Estimates, from a fitted model

# ML-estimated cell parameter c [Å]; ML-estimated highest phonon frequency [cm⁻¹]; ML-estimated formation enthalpy [eV/at.]; ML-estimated volume per atom V₀ [Å³ per atom]
Sm₃TeCl₃O₆ [P6₃/m] 6.34 700 -2.9 16.2
Ce₄Ge₂Se₃O₇ [I4₁/amd] 9.95 601 -2.8 17.4
NdFe₂Si₂ [I4/mmm] 10.30 401 -0.58 16.0
Li3NaO9Os2 [P63/mmc] 11.25 848 -1.6 10.8
Y₂Cd₁₆.₇₅Zn₀.₂₅N₃.₁ [R3̄m] 14.98 306 -0.15 19.7
Si₀.₅S₀.₅ [P3₁21] 6.55 543 -0.57 21
Nb₃S₈P [P6̄m2] 9.94 547 -0.9 20
KBeBi [P4/nmm] 8.56 550 -0.22 29
Fe₅Au₆ [P6₃/mcm] 5.58 218 0.06 15.1
TaSiAs₀.₉₄P₀.₀₆ [P4/nmm] 8.53 446 -0.56 16.0
Cr₃MnFeO₈ [P6₃mc] 11.71 701 -2.2 10.1
EuFe₂AsP [I4/mmm] 11.47 363 -0.8 17.2
CoIn₇.₃₆Ga₀.₆₄Y₂ [P4/mmm] 11.38 203 -0.39 22
K4MgAs2 [R-3m] 28.65 348 -0.57 37
CsSn₀.₀₆Ge₀.₉₄Cl₃ [R3m] 11.51 286 -1.6 32
LiNiAlAs0.1P1.9O11 [P61] 13.83 1244 -2.1 13.1
PrTa2Si2C [P4/mmm] 6.54 624 -0.67 16.8
TmCuSb₂ [P4/nmm] 9.04 186 -0.65 22
Li₈SbZn₂ [R3̄m] 16.71 381 -0.30 17.4
Sr₂.₅₅Ca₀.₄₅Fe₂O₇ [I4/mmm] 16.35 620 -2.4 12.3
KLi3Zr2Ge12O30 [P6/mcc] 10.68 994 -2.3 13.4
CrAsPt [P-62m] 4.039 274 -0.38 15.4
Gd₂Al₄Ge₂Ir [I4/mmm] 18.20 368 -0.8 19.3
Ag₃As₀.₉₄Sb₀.₀₆S₃ [R3c] 9.06 361 -0.17 21